Rough figures, taken from calculations and perturbed at random

monoclinic ZrO2, complex of the Sc_Zr substitutional defect and Ga substituting for Zr at nearest-neighbour separation / approximate HSE06 (remark: the host may rearrange around Ga_Zr–Sc_Zr(0)) / E_B (neutral): 1.28 eV
SiGe, ordered as zinc blende (the real alloy is random), vacancy left by a missing Si atom paired with B occupying one Ge site at nearest-neighbour distance / approximate HSE06 / defect-pair binding energy for B_Ge(-1) + v_Si(0) → B_Ge–v_Si(-1): 0.17 eV
4H-SiC, complex of Sc occupying one Si site and a single C vacancy at nearest-neighbour separation / approximate HSE06 / binding energy of the complex formed via Sc_Si(-1) + v_C(+1) → Sc_Si–v_C(0): 3.03 eV
hexagonal GeO2, N on O's site next to Y on Ge's site / approximate HSE06 (remark: N_O–Y_Ge can rearrange into a lower defect; Y_Ge can rearrange into a lower defect) / binding energy with pair and constituents neutral: 1.33 eV